A neutral O vacancy in Ca$_3$Sn$_3$O$_{12}$B$_2$ in P$\bar{6}$2m, #189 was studied in ML-r²SCAN, where its change in net spin moment caused by a single vacancy equals 0.00 Bohr magnetons.

A neutral O vacancy in ZrAs$_2$O$_7$ in C2/c, #15 was studied in ML-r²SCAN, where its change in net spin moment caused by a single vacancy equals 0.00 Bohr magnetons.

Within ML-r²SCAN+U, a neutral O vacancy in Ti$_6$Mg$_6$RaCs$_2$O$_{20}$ in R$\bar{3}$, #148 is found to have a change in net spin moment caused by a single vacancy of 0.01 Bohr magnetons.

Within ML-r²SCAN, a neutral N vacancy in SnTi$_2$Zr$_2$N$_6$ in P$\bar{3}$1m, #162 is found to have a change in net spin moment caused by a single vacancy of 0.00 Bohr magnetons.

Within ML-r²SCAN, a neutral O vacancy in V$_8$Ag$_7$O$_{24}$ in P2, #3 is found to have a change in net spin moment caused by a single vacancy of -0.06 Bohr magnetons.

A neutral Ge vacancy in Hf2Ta2Ge3 in C2/m was studied in ML-r²SCAN, where its change in net spin moment caused by a single vacancy equals 0.00 Bohr magnetons.

Within ML-r²SCAN, a neutral O vacancy in CuLaO$_2$ in R$\bar{3}$m, #166 is found to have a change in net spin moment caused by a single vacancy of 0.00 Bohr magnetons.

A neutral S vacancy in Li$_3$GeS$_4$ in I$\bar{4}$2m, #121 was studied in ML-r²SCAN+rVV10, where its change in net spin moment caused by a single vacancy equals -0.02 Bohr magnetons.

A neutral O vacancy in Th$_2$MoO$_{12}$Sb$_2$ in C2/c, #15 was studied in ML-r²SCAN, where its change in net spin moment caused by a single vacancy equals 0.00 Bohr magnetons.

Within ML-r²SCANh, a neutral Br vacancy in Cu$_3$P$_4$S$_3$Br$_3$ in Pnma, #62 is found to have a change in net spin moment caused by a single vacancy of 0.88 Bohr magnetons.

A neutral Te vacancy in SnCaPt$_2$Te$_8$ in C2/m, #12 was studied in ML-r²SCAN+D4, where its change in net spin moment caused by a single vacancy equals 0.00 Bohr magnetons.

A neutral O vacancy in Sr8MgAl3Nb4O24 in Pm-3m was studied in ML-r²SCAN, where its change in net spin moment caused by a single vacancy equals -0.03 Bohr magnetons.

A neutral C vacancy in Rh$_5$Mo$_5$C$_3$O$_2$ in P3m1, #156 was studied in ML-r²SCAN, where its change in net spin moment caused by a single vacancy equals 0.00 Bohr magnetons.

Within ML-r²SCAN, a neutral O vacancy in pyrite-type OsO$_2$ is found to have a change in net spin moment caused by a single vacancy of 0.01 Bohr magnetons.

Within ML-r²SCAN, a neutral Ba vacancy in AgPtBa in P$\bar{6}$2m, #189 is found to have a change in net spin moment caused by a single vacancy of 0.00 Bohr magnetons.

Within ML-r²SCAN, a neutral Ga vacancy in SrS$_2$Ga in Pnma, #62 is found to have a change in net spin moment caused by a single vacancy of 0.22 Bohr magnetons.